Estimates, from a fitted model

For each compound: ML-estimated volume per atom [Å³]; ML-estimated bulk modulus [GPa]
Sr1.42Ge0.58N2 is 16.59, 90
K3Mn2SbO6 is 14.15, 90
Ag4Bi7Se12 is 26.2, 54
ErH4C3O2Cl3 is 15.24, 15
K2Fe3O(BrO4)3 [#15] is 15.54, 34
ZnH4I2O2 is 18.33, 14
TiHg2H9C5Cl4O2 is 14.40, 12
RbZnAs2HO7 is 14.05, 41
Zn2FeOsO6 is 10.64, 180
SrZn2H4As6O14 is 13.51, 37
Tb2Be3Si3As8 is 20.0, 75
ZrTa4Os3 [Cmcm] is 16.67, 270
LiLa2PO6 is 11.93, 120
Ti2As3H7NO13 is 10.79, 40
Y4CuCl6 is 25.1, 40
F3MoRbS is 18.89, 26